Learned estimates of DFT results for known or invented materials (not calculations)

SrAl4O7(100)/Ca4Sb2O(001) heterostructure; ML-r2SCAN+rVV10 with HSE06 band edges; VBM of SrAl4O7 relative to Ca4Sb2O: -4.22 eV
hexagonal MoS2(0001)/ZnAs(010) heterostructure; ML-r2SCAN+rVV10 with HSE06 band edges; VBM of MoS2 relative to ZnAs: -0.61 eV
Ca3PN(110)/Cu2HgSiSe4(010) heterostructure; ML-r2SCAN+rVV10 with HSE06 band edges; VBM of Ca3PN relative to Cu2HgSiSe4: 0.91 eV
GaP(110)/LiCl(100) heterostructure; ML-r2SCAN+rVV10 with HSE06 band edges; VBM of GaP relative to LiCl: 2.91 eV
GeSb2Te4(0001)/CuInSe2(101) heterostructure, lattice match 2; ML-r2SCAN+rVV10 with HSE06 band edges; VBM of GeSb2Te4 relative to CuInSe2: 0.56 eV
Sb2S3(100)/Cu2MgSiSe4(110) heterostructure; ML-r2SCAN+rVV10 with HSE06 band edges; VBM of Sb2S3 relative to Cu2MgSiSe4: -0.76 eV
I-42d AgGaTe2(110) on I-42d CuGaS2(101); ML-r2SCAN+rVV10 with HSE06 band edges; VBM of AgGaTe2 relative to CuGaS2: 0.46 eV
hexagonal MoTe2(0001)/MgSe(100) heterostructure; ML-r2SCAN+rVV10 with HSE06 band edges; VBM of MoTe2 relative to MgSe: 0.30 eV
SiGe(110)/Bi2Al4O9(010) heterostructure; ML-r2SCAN+rVV10 with HSE06 band edges; VBM of SiGe relative to Bi2Al4O9: 2.92 eV
P-3m1 HfSe2(0001) on Pca21 CoAsS(010); ML-r2SCAN+rVV10 with HSE06 band edges; VBM of HfSe2 relative to CoAsS: 0.22 eV
P4/nmm AgLaOS(001) on I-42m Cu2WS4(001); ML-r2SCAN+rVV10 with HSE06 band edges; VBM of AgLaOS relative to Cu2WS4: 1.47 eV
Fm-3m Mg2Si(111) on Fd-3m Ge(100); ML-r2SCAN+rVV10 with HSE06 band edges; VBM of Mg2Si relative to Ge: -0.47 eV
P-3m1 CaI2(0001) on C2/m HgCdO2(11-1); ML-r2SCAN+rVV10 with HSE06 band edges; VBM of CaI2 relative to HgCdO2: -0.96 eV
ZnCl2(010)/BeO(10-10) heterostructure; ML-r2SCAN+rVV10 with HSE06 band edges; VBM of ZnCl2 relative to BeO: 0.55 eV
P-43n Ag3PO4(110) on P-3m1 Ba5Nb4O15(0001); ML-r2SCAN+rVV10 with HSE06 band edges; VBM of Ag3PO4 relative to Ba5Nb4O15: 1.18 eV
Nb2O5(100)/In2Si2O7(110) heterostructure; ML-r2SCAN+rVV10 with HSE06 band edges; VBM of Nb2O5 relative to In2Si2O7: 0.41 eV
YPO4(110)/BeSe(110) heterostructure; ML-r2SCAN+rVV10 with HSE06 band edges; VBM of YPO4 relative to BeSe: -3.71 eV
Zn3P2(100)/TiCoSb(110) heterostructure, lattice match 2; ML-r2SCAN+rVV10 with HSE06 band edges; VBM of Zn3P2 relative to TiCoSb: 0.16 eV
La2Zr2O7(110)/Li2CN2(101) heterostructure; ML-r2SCAN+rVV10 with HSE06 band edges; VBM of La2Zr2O7 relative to Li2CN2: -1.34 eV
hexagonal MoS2(0001)/CsICl2(01-12) heterostructure; ML-r2SCAN+rVV10 with HSE06 band edges; VBM of MoS2 relative to CsICl2: 1.15 eV
MgTe2(100)/hexagonal CdS(11-20) heterostructure; ML-r2SCAN+rVV10 with HSE06 band edges; VBM of MgTe2 relative to CdS: 1.07 eV
BaNiO3(11-20)/TlF(100) heterostructure; ML-r2SCAN+rVV10 with HSE06 band edges; VBM of BaNiO3 relative to TlF: -0.93 eV
P-3m1 CaO2H2(0001) on F-43m GaP(110); ML-r2SCAN+rVV10 with HSE06 band edges; VBM of CaO2H2 relative to GaP: -0.52 eV
P-4m2 InGaP2(100) [zincblende (110)] on Fd-3m Si(100), fit 3; ML-r2SCAN+rVV10 with HSE06 band edges; VBM of InGaP2 relative to Si: -0.25 eV